Neural-network predictions for real and hypothetical materials.

ML-r²SCAN+rVV10 predicts that CaSnPd3S14 in P3m1 has a Young modulus of 35.7 GPa.

ML-DFT-r2SCAN predicts that orthorhombic Fe3AgSn in Cmcm, #63 has a Young modulus of 108 GPa.